Surrogate-model predictions

LiZn(110)/PdCoO2(01-12) stack by ML-predicted r²SCAN+rVV10 => work of separation 2.71 J/m²
NbRu(110)/RuGa2(010) stack by ML-predicted r²SCAN+rVV10 (remark: this method failed a lab check: work of separation) => work of separation 4.1 J/m²
Nb3Ge(111)/Ta2C(01-11) stack by ML-predicted r²SCAN+rVV10 => work of separation 3.77 J/m²
Rb2PtCl6(111)/Zr2N2S(0001) stack by ML-predicted r²SCAN+rVV10 => work of separation 0.49 J/m²
P63/mcm Nb5N6(10-12) on Pnma Cr3C(010) by ML-predicted r²SCAN+rVV10 => work of separation 4.28 J/m²
NdPt2(110)/Sr2Ru3O10(10-1) stack by ML-predicted r²SCAN+rVV10 => work of separation 4.01 J/m²
Pbcn W2C(111) on P42/mnm RuO2(110) by ML-predicted r²SCAN+rVV10 => work of separation 4.08 J/m²
TiSi2(010) (Fddd)/ScPd3(111) stack by ML-predicted r²SCAN+rVV10 => work of separation 3.32 J/m²
Ag3Sn(021)/Pt2Ge(11-21) stack by ML-predicted r²SCAN+rVV10 => work of separation 2.11 J/m²
NbAu2(11-20)/IrO2(100) stack by ML-predicted r²SCAN+rVV10 => work of separation 3.48 J/m²
HgIn(10-14)/Te(10-10) stack by ML-predicted r²SCAN+rVV10 (remark: this method failed a lab check: work of separation) => work of separation 0.76 J/m²
TiO2(110) (brookite structure) with a La(111) overlayer by ML-predicted r²SCAN+rVV10 (remark: this method failed a lab check: a work of adhesion's change between two substrates) => work of separation 2.35 J/m²
Nb3Au(111)/GaP(111)A stack by ML-predicted r²SCAN+rVV10 (remark: this method failed a lab check: work of separation) => work of separation 3.48 J/m²
Ti(10-10)/MnPt(101) stack by ML-predicted r²SCAN+rVV10 => work of separation 4.51 J/m²
MoO2(100) (tugarinovite structure) with a K(110) overlayer by ML-predicted r²SCAN+rVV10 (remark: this method has passed no lab check, and failed one on pairs that react) => work of separation 1.05 J/m²
Mg2V2O7(001)/BaSe(100) stack by ML-predicted r²SCAN+rVV10 => work of separation 0.51 J/m²